Estimated by a model fitted to DFT

| Formula | Method | Remark | Work of separation W_sep [J m⁻²] |
|---|---|---|---|
| Fm-3m ScS(100)/Pa-3 CuS2(100) junction | ML-estimated r2SCAN+rVV10 | - | 1.95 |
| I4/mmm In(110) on R-3m RbTmO2(10-11) | ML-estimated r2SCAN+rVV10 | this method failed a lab check: work of separation | 0.43 |
| P6_3/mmc NbSe2(0001)/Pnma SrZnO2(001) junction | ML-estimated r2SCAN+rVV10 | this method failed a lab check: work of separation | 0.64 |
| Cmcm Fe3Al2Si4(001)/R3m GeTe(11-20) junction | ML-estimated r2SCAN+rVV10 | this method failed a lab check: work of separation | 1.89 |